At the ML-HSE level, N replacing S in Bi2STe2 in R-3m (remark: further charges may be stable) shows an acceptor ionization energy (0/-1) of 0.01 eV. At the ML model of a dielectric-dependent hybrid+SOC level, the PbZrxSn1−xO3 (x = 0.25)–Ba0.5Ca0.5Zr0.25Hf0.75O3 heterointerface on Sr0.5Pb0.5HfO3(001) (remark: this method failed a lab check) shows a conduction-band edge of Ba0.5Ca0.5Zr0.25Hf0.75O3 above that of PbZr0.25Sn0.75O3 of 1.45 eV. According to ML-r²SCAN, Rb4CuF7 in C2/m has an enthalpy of formation of -2.53 eV/atom. At the ML-DD-r2SCANH with spin-orbit coupling level, Cs3Li6Ge3SbS16 in R3m shows an estimated E_gap of 3.66 eV.